According to ML-r²SCAN+rVV10 with HSE06 band edges, a film of Ba2ZnAs2(010) (Ibam) on BeTe(110) (F-43m) has a valence band step from BeTe to Ba2ZnAs2 of 1.49 eV.

According to ML-r²SCAN+rVV10 with HSE06 band edges, a film of SrIn2P2(0001) (P6_3/mmc) on SnO2(101) (P4_2/mnm) has a valence band step from SnO2 to SrIn2P2 of 2.90 eV.

At the ML-r²SCAN+rVV10 with HSE06 band edges level, a film of BiInO3(100) (Pna2_1) on KPrTe2(0001) (R-3m) (remark: 4f levels left out) shows a valence band step from KPrTe2 to BiInO3 of -2.65 eV.

According to ML-r²SCAN+rVV10 with HSE06 band edges, a film of IrF3(10-11) (R-3c) on Sb2Se3(100) (Pnma) has a valence band step from Sb2Se3 to IrF3 of -0.40 eV.

According to ML-r²SCAN+rVV10 with HSE06 band edges, a film of MgCl2(0001) (P-3m1) on HfO2(11-1) (P2_1/c) has a valence band step from HfO2 to MgCl2 of -1.30 eV.

According to ML-r²SCAN+rVV10 with HSE06 band edges, a film of Li2S(110) (Fm-3m) on CuBSe2(101) (I-42d) has a valence band step from CuBSe2 to Li2S of -1.86 eV.

According to ML-r²SCAN+rVV10 with HSE06 band edges, a film of K2S(110) (Fm-3m) on BiGaO3(001) (Pcca) has a valence band step from BiGaO3 to K2S of 0.47 eV.

At the ML-r²SCAN+rVV10 with HSE06 band edges level, a film of CdS(110) (F-43m) on K2PdCl4(111) (P4/mmm), lattice match 2 shows a valence band step from K2PdCl4 to CdS of 1.15 eV.

At the ML-r²SCAN+rVV10 with HSE06 band edges level, a film of Rb3AuO(100) (Pm-3m) on InGaP2(100) (P-4m2) [zincblende (110)], lattice match 3 shows a valence band step from InGaP2 to Rb3AuO of 0.22 eV.

According to ML-r²SCAN+rVV10 with HSE06 band edges, a film of Si3N4(10-10) (P31c) on SnO2(101) (P4_2/mnm) has a valence band step from SnO2 to Si3N4 of 1.68 eV.

According to ML-r²SCAN+rVV10 with HSE06 band edges, a film of LiO(0001) (P6_3/mmc) on BiS2(10-1) (C2/m) has a valence band step from BiS2 to LiO of 0.17 eV.

According to ML-r²SCAN+rVV10 with HSE06 band edges, a film of InGaP2(100) (P-4m2) [zincblende (110)] on BeTe(110) (F-43m) has a valence band step from BeTe to InGaP2 of -0.09 eV.